CoCu3As2 [R-3m] / ML-r2SCAN meta-GGA / Poisson's coefficient ν: 0.368
ErSiO2N [Cmcm] / ML-r2SCAN meta-GGA / Poisson's coefficient ν: 0.280
V2Sc3Ir2 [C2/m] / ML-r2SCAN meta-GGA / Poisson's coefficient ν: 0.307
WNi4Pd [F-43m] / ML-r2SCAN meta-GGA / Poisson's coefficient ν: 0.293
Ca4Zn2GaPt5 [P6422] / ML-r2SCAN meta-GGA / Poisson's coefficient ν: 0.335
CaAu4As [F-43m] / ML-r2SCAN meta-GGA / Poisson's coefficient ν: 0.402
LiP3O8 [P21/c] / ML-r2SCAN meta-GGA / Poisson's coefficient ν: 0.206
LaNi3Ge2 [P63/mmc] / ML-r2SCAN meta-GGA / Poisson's coefficient ν: 0.357
Mn5Co [P4/mmm] / ML-r2SCAN meta-GGA / Poisson's coefficient ν: 0.217
LaScFe2Co2P4 [I-4m2] / ML-r2SCAN meta-GGA / Poisson's coefficient ν: 0.245
Ni5AlP [P4/mmm] / ML-r2SCAN meta-GGA / Poisson's coefficient ν: 0.290
Ca3Hf2O7 [Cmc21] / ML-r2SCAN meta-GGA / Poisson's coefficient ν: 0.279